Machine-learning estimates, not calculations

crystal	system	theory	result
α-Al2O3	Cl atom occupying an O site paired with a Co interstitial	ML-HSE06	association energy for Cl_O(+1) + Co_i(+2) → Cl_O–Co_i(+3) -0.73 eV
zinc-blende AlAs	fluorine atom at an interstitial site beside silicon in place of one aluminum atom	ML-estimated HSE06	energy lowering upon pairing, Si_Al(+1) + F_i(+1) → Si_Al–F_i(+2) -0.28 eV